# Estimates from a network trained on simulations (not simulated directly)

1. AlxGa1−xN (x = 0.1875)/InxGa1−xN (x = 0.25) heterojunction (substrate: Al0.1875Ga0.8125N(0001)): ML-HSE06 + spin-orbit coupling (remark: this method failed a lab check) conduction band offset ΔEc (positive if lower in Al0.1875Ga0.8125N) -0.9 eV
2. Cd0.4375Mg0.5625S0.8125Te0.1875/InxAl1−xAs (x = 0.9375) heterojunction (substrate: InP(110)): ML-HSE06 + spin-orbit coupling (remark: this method failed a lab check) conduction band offset ΔEc (positive if lower in Cd0.4375Mg0.5625S0.8125Te0.1875) -0.6 eV
3. In0.5Al0.0625Ga0.4375As/ZnxCd1−xSe (x = 0.875) heterojunction (substrate: AlP0.8125Sb0.1875(001)): ML-HSE06 + spin-orbit coupling (remark: this method failed a lab check) conduction band offset ΔEc (positive if lower in In0.5Al0.0625Ga0.4375As) 0.3 eV
4. InAs/In0.4375Al0.5625As0.75Sb0.25 on ZnTe(001): ML-HSE06 + spin-orbit coupling (remark: this method failed a lab check) conduction band offset ΔEc (positive if lower in InAs) 0.8 eV
5. Si1−xGex (x = 0.28125)/Si heterojunction (substrate: AlAs0.4375Sb0.5625(110)): ML-HSE06 + spin-orbit coupling (remark: this method failed a lab check) conduction band offset ΔEc (positive if lower in Si0.71875Ge0.28125) 0.0 eV
6. Hg0.3125Zn0.6875S0.3125Se0.6875/AlxGa1−xAs (x = 0.4375) heterojunction (substrate: AlAs0.55Sb0.45(001)): ML-HSE06 + spin-orbit coupling (remark: this method failed a lab check) conduction band offset ΔEc (positive if lower in Hg0.3125Zn0.6875S0.3125Se0.6875) 0.7 eV
7. GaAs0.75P0.0625Sb0.1875/AlxGa1−xAs (x = 0.9375) heterojunction (substrate: GaAs(001)): ML-HSE06 + spin-orbit coupling (remark: this method failed a lab check) conduction band offset ΔEc (positive if lower in GaAs0.75P0.0625Sb0.1875) 0.1 eV
8. Al0.8125Ga0.1875As0.75Sb0.25/In0.5Al0.125Ga0.375P heterojunction (substrate: Al0.6875Ga0.3125P(001)): ML-HSE06 + spin-orbit coupling (remark: this method failed a lab check) conduction band offset ΔEc (positive if lower in Al0.8125Ga0.1875As0.75Sb0.25) 0.3 eV